Estimates for ideal, clean interfaces

Within surrogate r2SCAN+rVV10, Fm-3m PaAs(100) on Pm-3m Mg3NF3(100) (remark: this method failed a lab check: work of separation) is found to have an interfacial work of separation of 1.95 J m⁻². Within surrogate r2SCAN+rVV10, α-Al(100) deposited on tetragonal Zr9S2(001) is found to have an interfacial work of separation of 3.56 J m⁻². Within surrogate r2SCAN+rVV10, Be(0001) on Ta2B(101) (CuAl2 structure) (remark: this method has passed no lab check, and failed one on pairs that react) is found to have an interfacial work of separation of 3.96 J m⁻². Within surrogate r2SCAN+rVV10, Cu3Au-type NbIr3(100) deposited on orthorhombic Pd3S(001) is found to have an interfacial work of separation of 3.91 J m⁻². P4mm BaTiO3(100) on P-4m2 CdZnTe2(001) [zincblende (100)] was studied in surrogate r2SCAN+rVV10, where its interfacial work of separation equals 0.67 J m⁻². tetragonal Hf2Si(211) deposited on cubic RuAl(100) was studied in surrogate r2SCAN+rVV10, where its interfacial work of separation equals 5.94 J m⁻². Within surrogate r2SCAN+rVV10, the interface between Pt(001) and ZrO2(110) (polar orthorhombic hafnia type) (remark: this method failed a lab check: a work of adhesion's change between two substrates) is found to have an interfacial work of separation of 1.69 J m⁻². rhombohedral NaLuS2(0001) deposited on tetragonal Sr2TiO4(001) was studied in surrogate r2SCAN+rVV10, where its interfacial work of separation equals 0.66 J m⁻². Within surrogate r2SCAN+rVV10, tetragonal Nb3Si2(111) deposited on orthorhombic TlF3(010) (remark: this method failed a lab check: work of separation) is found to have an interfacial work of separation of 5.1 J m⁻². NaCl-type TbTe(100) deposited on hexagonal Pm(0001) was studied in surrogate r2SCAN+rVV10, where its interfacial work of separation equals 1.54 J m⁻². perovskite Ti3AlN(110) deposited on cubic V3Sn(100) was studied in surrogate r2SCAN+rVV10, where its interfacial work of separation equals 4.26 J m⁻². Within surrogate r2SCAN+rVV10, the interface between Tl(0001) and rutile-structured SnO2(110) (remark: this method failed a lab check: a work of adhesion's change between two substrates) is found to have an interfacial work of separation of 1.07 J m⁻².